README: all listed values are machine-learned estimates of what the stated method would give and should not be cited as calculations or measurements. Some random noise has been added.

Modelling an interstitial F atom at the Ge(111) face beneath a layer of Yb (remark: an idealized interface) with ML-r2SCAN, one finds that the interface segregation energy (lowest-energy interface site minus semiconductor bulk site) is -3.60 eV.
The ML-r2SCAN number for the interface segregation energy (referenced to the dopant inside the semiconductor, negative if the best interface site attracts it) of an interstitial Hf atom at the junction of V3Si and Ge(001) (remark: an idealized interface) is -3.89 eV.
Entry for one Ta atom in an interstitial position at the Pb (fcc)/Si(001) interface (remark: an idealized interface): ML-r2SCAN interface segregation energy (referenced to the dopant inside the semiconductor, negative if the best interface site attracts it) = -0.6 eV.
Turning to a substitutional Te atom in the interfacial region of Gd/Si(001) (remark: an idealized interface), the ML-r2SCAN interface segregation energy amounts to -3.5 eV.
Going by ML-r2SCAN, the segregation energy (energy change on moving the dopant from inside the semiconductor to its most stable interface site) for Ga at a site normally held by Si at the interface of Si(111) with an overlayer of Ag3Sb (relaxed from COD 1510041) (remark: an idealized interface) should be -0.74 eV.
We report the ML-r2SCAN dopant segregation energy (best interface site relative to the semiconductor interior, negative if the interface is preferred) for the F_i defect located at the Si(111)/Ta5Si3 boundary (remark: an idealized interface) as -1.38 eV.
The ML-r2SCAN value of the dopant segregation energy (best interface site relative to the semiconductor interior, negative if the interface is preferred) for a single In atom replacing Si at the interface between Ru2Si and SiGe(001) (remark: an idealized interface) is -0.62 eV.
Here the segregation energy (negative when the best interface site is more stable than a site inside the semiconductor) for interstitial Ti at the interface of Si(111) with an overlayer of PtIn2 (relaxed from COD 9009697) (remark: an idealized interface) is given by ML-r2SCAN as -1.5 eV.
Question: For Al at an interstitial site at the interface of Ge(001) with an overlayer of ZrSi (FeB type) (remark: an idealized interface), what is the dopant segregation energy (best interface site relative to the semiconductor interior, negative if the interface is preferred) in ML-r2SCAN? Answer: -3.27 eV.
The short answer is that the ML-r2SCAN dopant segregation energy (best interface site relative to the semiconductor interior, negative if the interface is preferred) for the Er5Si3/Si(001) heterointerface hosting Zn at an interstitial site (remark: an idealized interface) is about -2.2 eV.
For the segregation energy (energy change on moving the dopant from inside the semiconductor to its most stable interface site) of P on the Si sublattice at the ErSi (CrB type)/SiGe(001) interface (remark: an idealized interface), ML-r2SCAN yields -2.4 eV.
The value we adopt for the ML-r2SCAN dopant segregation energy (best interface site relative to the semiconductor interior, negative if the interface is preferred) of a single H interstitial placed at the CaGe (CrB type)-on-Ge(001) interface (remark: an idealized interface) is -1.8 eV.
The entry for interstitial O at the interface of Si(111) with an overlayer of Zr5Si3 (remark: an idealized interface) records the ML-r2SCAN interfacial segregation energy (energy at the preferred interface site, taking the semiconductor interior as zero) as about -0.3 eV.
The value we adopt for the ML-r2SCAN segregation energy (final minus initial energy as the dopant leaves the semiconductor interior for the best interface site) of an extra Zn atom between lattice sites in the interfacial region of BaSi6 (relaxed from COD 8103027)/Si(001) (remark: an idealized interface) is about -1.61 eV.
